Estimates for ideal, clean interfaces

RbLaS2(10-11) [R-3m]/MgSiAs2(110) [I-42d] junction | surrogate r2SCAN+rVV10 | work of separation: 0.68 J/m^2
P63/mmc AuSn(10-11) on Im-3m Mo(110) | surrogate r2SCAN+rVV10 | work of separation: 2.99 J/m^2
Cr(110)/molybdenum disilicide-structured WSi2(001) interface | surrogate r2SCAN+rVV10 (remark: this method has passed no lab check, and failed one on pairs that react) | work of separation: 4.01 J/m^2
P63/mmc Mo2GaC(0001) on I-42d CuGaS2(101) | surrogate r2SCAN+rVV10 (remark: this method failed a lab check: work of separation) | work of separation: 2.63 J/m^2
NbTe4(100) [P4/mcc]/ThGe(100) [Fm-3m] junction | surrogate r2SCAN+rVV10 | work of separation: 1.02 J/m^2
Cmcm TlI(001) on Pca21 HfO2(110) | surrogate r2SCAN+rVV10 | work of separation: 0.72 J/m^2
I4/m Ti5Se4(110) on Fm-3m Al(111) | surrogate r2SCAN+rVV10 | work of separation: 1.06 J/m^2
ErSb(100) [Fm-3m]/InAs(100) [F-43m] junction | surrogate r2SCAN+rVV10 (remark: this method failed a lab check: work of separation) | work of separation: 1.1 J/m^2
Ni3C(01-12) [R-3c]/PbBr2(100) [Pnma] junction | surrogate r2SCAN+rVV10 (remark: this method failed a lab check: work of separation) | work of separation: 1.11 J/m^2
Ta2C(10-10) [P-3m1]/InI(010) [Cmcm] junction | surrogate r2SCAN+rVV10 (remark: this method failed a lab check: work of separation) | work of separation: 2.26 J/m^2
TiAl3(001) [I4/mmm]/BaNb4O6(100) [P4/mmm] junction | surrogate r2SCAN+rVV10 | work of separation: 2.9 J/m^2
VTc(110) [Pm-3m]/NiSi(001) [Pnma] junction | surrogate r2SCAN+rVV10 | work of separation: 4.19 J/m^2